Output of a DFT surrogate for real and hypothetical materials:

GaLa3Zn2 (Cmmm, orthorhombic) was studied in ML-DFT (r2SCAN), where its estimated energy gap equals 0.0 eV.
an orthorhombic ditungsten carbide (010)/β-NaN3(01-12) stack was studied in ML-r2SCAN+rVV10 with HSE06 band edges (remark: this method failed a lab check), where its Ec − EF at the interface equals 2.3 eV.
a film of Sb3Al on a-SiO2 was studied in ML-DFT (r2SCAN) (remark: a learned potential made the glass), where its work per unit area to separate the interface without relaxation equals 0.3 J/m².
Within ML-r2SCAN with HSE06 band edges, an O self-interstitial in CaO (Fm-3m, cubic) (growth conditions most conducive to defect formation) (remark: further charges may be stable) is found to have a defect formation energy at mid-gap of 2.4 eV.
Within ML-r2SCAN+U, the (100) surface of Ca2Ge3O8 (C2/m, monoclinic) (from the bulk band edges) is found to have an IP of 3.5 eV.
Os(0001) on LiF(110) (rock salt structure) was studied in ML-r2SCAN+rVV10 with HSE06 band edges, where its Ec − EF at the interface equals 6.3 eV.
LaO6OsRb2 (Fm-3m, cubic) was studied in ML-DFT (r2SCAN), where its estimated energy gap equals 0.0 eV.
Within ML-r2SCAN+rVV10, a-Sn0.59Mg0.36Ga0.05O1.62 (remark: a learned potential made the glass) is found to have a formation energy of -2.1 eV per atom.
Within ML-DFT (r2SCAN), the (11-20) surface of Fe5HfPd3 (P6_3/m, hexagonal) is found to have a surface formation energy of 2.0 J/m².
Ga0.57As0.26Y0.11Sb0.06 amorphous alloy was studied in ML-r2SCAN+D3 (remark: a learned potential made the glass), where its estimated band gap excluding tail states equals 1.8 eV.
Within ML-r2SCAN+D3, a-S0.53As0.23Ge0.14Si0.1 (remark: a learned potential made the glass) is found to have a formation energy of -0.3 eV per atom.
the tantalum pentoxide (100) (B-type pentoxide type)/zinc(0001) interface was studied in ML-r2SCAN+rVV10 (remark: this method failed a lab check), where its separation work equals 0.5 J/m².